Calculated results with some random noise added

According to approximate HSE06, the nearest-neighbour configuration of an extra H atom between lattice sites and the S-on-Ge substitution in diamond-cubic Ge has a binding energy of the complex formed via S_Ge(0) + H_i(+1) → S_Ge–H_i(+1) of 1.51 eV.
According to approximate HSE06, the As_N-O_N pair in wurtzite GaN in P63mc has a neutral binding energy of 0.33 eV.
At the approximate HSE06 level, the Mg_Si-P_C pair in 4H-SiC in P63mc shows a binding energy (positive if they attract) (Mg_Si(-2) + P_C(+1) → Mg_Si–P_C(-1)) of 0.83 eV.
At the approximate HSE06 level, F occupying one O site and substitutional La on the Hf site side by side in polar orthorhombic HfO2 shows a +1/0 thermodynamic level (from VBM) of 0.67 eV.
At the approximate HSE06 level, substitutional Sr on the La site paired with a single Sr atom replacing La at nearest-neighbour distance in rhombohedral LaAlO3 in R-3c shows a charge-conserving binding energy for Sr_La(-1) + Sr_La(-1) → Sr_La–Sr_La(-2) of 0.08 eV.
At the approximate HSE06 level, Hf occupying one Al site with O occupying one N site as its nearest neighbour in wurtzite AlN shows a transition level below conduction band (+1/0) of 0.59 eV.
At the approximate HSE06 level, a nearest-neighbor pair of N in place of one O atom and B on the Mg site in periclase (MgO) (remark: B_Mg–N_O(+4) has rearranged away from the named sites; B_Mg–N_O(+4) may not be converged) shows a (+4/0) level measured from the valence band maximum of 1.47 eV.
At the approximate HSE06 level, K_i, q = +1 in silicon shows an activation energy for migration (in all three dimensions) of 1.14 eV.